Machine-learning estimates, not calculations

- diamond-cubic elemental silicon, vacancy-mediated Zr diffusion on the Si sublattice, q = 0: ML-r2SCAN meta-GGA migration barrier 2.16 eV
- monoclinic hafnium dioxide (space group P2$_{1}$/c, #14), $\mathrm{Al_{Hf}}$–$\mathrm{N_{i}}$ center: ML-estimated HSE06 hybrid DFT pairing energy (positive if bound) for ($\mathrm{Al_{Hf}}$-$\mathrm{N_{i}}$)$^{4+}$ formed from $\mathrm{Al_{Hf}}^{+}$ + $\mathrm{N_{i}}^{3+}$ 2.31 eV
- 3C-carborundum, $\mathrm{Bi_{C}}$–$\mathrm{S_{Si}}$ center: ML-estimated HSE06 hybrid DFT (remark: shallow levels aren't counted) E$_{CBM}$ - E(3+/2+) 1.51 eV
- alpha-Al2O3 (space group R-3c), Ti on Al's site next to interstitial vanadium (V, which isn't a vacancy): ML-predicted HSE06 hybrid DFT (remark: shallow levels aren't counted) E(4+/3+) - E$_{VBM}$ 1.78 eV
- baddeleyite (zirconium oxide), $\mathrm{Sb_{Zr}}$–$\mathrm{H_{i}}$ center: ML-HSE06 hybrid DFT pairing energy (positive if bound) for Fermi level at the host's own trapped hole's level -0.08 eV
- beta-Ga2O3 (space group C2/m), Mg on Ga's site next to interstitial Fe: ML-HSE06 hybrid DFT pairing energy (positive if bound) for ($\mathrm{Mg_{Ga}}$-$\mathrm{Fe_{i}}$)$^{2+}$ formed from $\mathrm{Mg_{Ga}}^{0}$ + $\mathrm{Fe_{i}}^{2+}$ 0.64 eV
- hexagonal lanthanum(III) oxide (space group P-3m1, #164), $\mathrm{Ag_{La}}$–$\mathrm{V_{La}}$ center: surrogate HSE06 hybrid DFT pairing energy (positive if bound) for ($\mathrm{Ag_{La}}$-$\mathrm{V_{La}}$)$^{0}$ formed from $\mathrm{Ag_{La}}^{0}$ + $\mathrm{V_{La}}^{0}$ 0.99 eV